crystalline NiOs deposited on ZrO2 by ML-DFT (r2SCAN) (remark: a learned potential made the glass; this method failed a lab check) => Φm,eff 4.6 eV
Ta3Tc on amorphous Al2O3 with 2 O/nm² between them by ML-DFT (r2SCAN) (remark: a learned potential made the glass; this method failed a lab check) => Φm,eff 4.0 eV